Surrogate-model predictions

## silicon, Zr on Si's site next to interstitial Fe
ML-predicted HSE06 results
binding energy evaluated at mid-gap: 0.31 eV

## β-Ga2O3 (C2/m), defect pair of C on the Ga site and vanadium at an interstitial site
ML-predicted HSE06 results
binding energy (positive if they attract) (C_Ga(+1) + vanadium_i(0) → C_Ga–vanadium_i(+1)): 1.69 eV

## zinc-blende GaAs, tin in place of one gallium atom next to yttrium at a gallium site
ML-estimated HSE06 results
binding energy (Fermi level at mid-gap): -0.01 eV

## sinoite (Si2N2O), Ga substituting for N next to interstitial Be
ML-HSE06 results
binding energy for E_F pinned at the valence band's top: -1.37 eV

## Hf0.5Zr0.5O2 in hafnia's polar orthorhombic form, with Hf and Zr in alternate (001) planes, Y substituting for Zr next to Zn at a Zr site
surrogate HSE06 results
binding energy associated with Y_Zr(-1) + Zn_Zr(+1) → Y_Zr–Zn_Zr(0): 0.81 eV

## θ-Al2O3 (C2/m), Cd in place of one Al atom next to Ga substituting for O
ML-HSE06 results
Fermi-level-dependent binding energy at the conduction band's bottom: -0.39 eV

## tetragonal SrTiO3 (I4/mcm), complex of a single Co interstitial and a single Re atom replacing Ti at nearest-neighbour separation
ML-estimated HSE06 results
binding energy for Re_Ti(+3) + Co_i(+3) → Re_Ti–Co_i(+6): -0.22 eV

## cubic In2O3, 1NN complex of the Ca_In substitutional defect with one Cl atom in place of a host O atom
ML-estimated HSE06 results
fixed-charge binding energy for Ca_In(-1) + Cl_O(+1) → Ca_In–Cl_O(0): 0.6 eV

## rutile (TiO2), C on the Ti site next to K on the Ti site
estimated HSE06 results
binding energy (positive if they attract) (C_Ti(0) + K_Ti(+1) → C_Ti–K_Ti(+1)): 1.52 eV

## 4H-SiC, complex of an In atom occupying a Si site and a Li atom at an interstitial site
ML-predicted HSE06 results
complex binding energy, In_Si(-1) + Li_i(+1) → In_Si–Li_i(0): 0.78 eV

## alpha-quartz SiO2, Sr substituting for Si beside substitutional Cd on the Si sublattice
ML-HSE06 results
binding energy (positive if they attract) (Fermi level at the conduction band's bottom): -2.02 eV

## hafnon, HfSiO4, In on Hf's site next to Y on Hf's site
ML-HSE06 results
binding energy at E_F = mid-gap: -0.33 eV

## monoclinic ZrO2, As on Zr's site next to La on Zr's site
estimated HSE06 results
binding energy (positive if they attract) (As_Zr(-3) + La_Zr(-1) → As_Zr–La_Zr(-4)): -0.15 eV

## CaF2 (Fm-3m), Mn_i interstitial beside an In atom occupying a Ca site
ML-HSE06 results
binding energy associated with In_Ca(-1) + Mn_i(-1) → In_Ca–Mn_i(-2): 0.24 eV

## polar orthorhombic HfO2, Ta on Hf's site next to interstitial Na
surrogate HSE06 results
energy released by the reaction Ta_Hf(+1) + Na_i(+1) → Ta_Hf–Na_i(+2): 0 eV

## diamond (C), Cl_C-P_C pair
ML-HSE06 results
pair binding energy (Cl_C(+2) + P_C(+1) → Cl_C–P_C(+3)): -2.09 eV